Estimates, from a fitted model

For each compound: ML-estimated ΔH_f [eV/at.]; ML-estimated hardness [GPa]
Cd2PbSe4: -0.49 1.11
OsSn2: -0.01 3.79
PrFO: -4.16 5.5
Be3Ge6N10: -0.58 19.5
cubic LiCo2 (No. 227): 0.02 2.65
CdHBrO: -1.17 1.09
ScMn: -0.16 2.58
orthorhombic Ge0.06Pb0.94Cl2 (No. 62): -1.21 0.399
PH4ClO4: -1.42 0.72
SmGaO3: -3.09 10.1
Rb4HoTm3O8: -3.06 4.23
Rb2ReBr6: -1.23 0.86
indium(III) chloride (InCl3): -1.40 0.68
Zr0.8Hf0.2N: -1.95 18.6
rhombohedral Fe0.38Co1.62O3 (No. 167): -1.35 11.5
Sr3Ho4O9: -3.61 6.9